Surrogate-model predictions

ML-estimated r²SCAN+rVV10 predicts that the trigonal SiO2(10-11)/cubic RbAu(110) interface has an interface separation energy of 1.44 J m⁻². ML-estimated r²SCAN+rVV10 predicts that I4/mmm MoSi2(001) on Pa-3 MgTe2(100) (remark: this method failed a lab check: work of separation) has an interface separation energy of 0.83 J m⁻². ML-estimated r²SCAN+rVV10 predicts that P-6m2 TaN(10-10) on P213 RuSi(100) (remark: this method failed a lab check: work of separation) has an interface separation energy of 2.6 J m⁻². ML-estimated r²SCAN+rVV10 gives the C40 TaGe2(0001)/tetragonal MoSi2(101) interface an interface separation energy of 2.96 J m⁻². ML-estimated r²SCAN+rVV10 gives the hexagonal Ta2GaC(0001)/cubic TmAu(111) interface an interface separation energy of 3.29 J m⁻². ML-estimated r²SCAN+rVV10 predicts that the tetragonal Hf3Si2(100)/orthorhombic Gd3GaO6(110) interface (remark: this method failed a lab check: work of separation) has an interface separation energy of 2.24 J m⁻². ML-estimated r²SCAN+rVV10 predicts that the tetragonal TiGa3(112)/cubic Cu3VS4(110) interface (remark: this method failed a lab check: work of separation) has an interface separation energy of 1.28 J m⁻². ML-estimated r²SCAN+rVV10 gives the tetragonal Zr5Te4(100)/defect chalcopyrite ZnAl2Se4(100) interface (remark: this method failed a lab check: work of separation) an interface separation energy of 0.84 J m⁻². ML-estimated r²SCAN+rVV10 predicts that the monoclinic Ni5Ge3(110)/hcp Lu(10-11) interface has an interface separation energy of 3.73 J m⁻². ML-estimated r²SCAN+rVV10 predicts that C-ended W2C(110) with a Sc(0001) overlayer (remark: this method has passed no lab check, and failed one on pairs that react) has a work of interfacial separation per unit area of 4.23 J m⁻². ML-estimated r²SCAN+rVV10 gives the orthorhombic MgB4(001)/orthorhombic BiInO3(100) interface an interface separation energy of 3.08 J m⁻². ML-estimated r²SCAN+rVV10 predicts that Fm-3m Ca(111) on Fm-3m HoN(100) (remark: this method failed a lab check: work of separation) has an interface separation energy of 1.37 J m⁻². ML-estimated r²SCAN+rVV10 gives the cubic LuS(100)/c-BN(110) interface (remark: this method failed a lab check: work of separation) an interface separation energy of 1.62 J m⁻². ML-estimated r²SCAN+rVV10 gives the hexagonal MnSb(10-10)/pyrite-type PdAs2(100) interface an interface separation energy of 1.53 J m⁻². ML-estimated r²SCAN+rVV10 gives Si-ended W5Si3(110) with a Ba(110) overlayer (remark: this method has passed no lab check, and failed one on pairs that react) a work of interfacial separation per unit area of 1.93 J m⁻². ML-estimated r²SCAN+rVV10 predicts that CuAu(101) on Y2SiO5(−111) (X2 oxyorthosilicate structure) (remark: this method failed a lab check: a work of adhesion's change between two substrates) has a work of interfacial separation per unit area of 1.03 J m⁻². ML-estimated r²SCAN+rVV10 predicts that the tetragonal Ti5Te4(100)/trigonal Zr5Te6(11-20) interface has an interface separation energy of 0.65 J m⁻². ML-estimated r²SCAN+rVV10 gives R-3m Ba3As2O8(0001) on P63/mmc Al5C3N(0001) an interface separation energy of 0.55 J m⁻². ML-estimated r²SCAN+rVV10 predicts that the tetragonal Ba2ZrO4(001)/orthorhombic BaCl2(100) interface has an interface separation energy of 0.29 J m⁻². ML-estimated r²SCAN+rVV10 predicts that the orthorhombic W2C(010)/tetragonal MgH2(110) interface (remark: this method failed a lab check: work of separation) has an interface separation energy of 2.55 J m⁻². ML-estimated r²SCAN+rVV10 gives the hexagonal Mg(0001)/rhombohedral B6As(0001) interface (remark: this method failed a lab check: work of separation) an interface separation energy of 2.69 J m⁻². ML-estimated r²SCAN+rVV10 gives the L12 HfIr3(111)/rhombohedral Ti8C5(0001) interface an interface separation energy of 5.61 J m⁻². ML-estimated r²SCAN+rVV10 gives the C15 YRh2(110)/β-W(100) interface an interface separation energy of 5.09 J m⁻². ML-estimated r²SCAN+rVV10 gives the orthorhombic CoGe2(110)/cubic LaRu2(111) interface an interface separation energy of 3.02 J m⁻².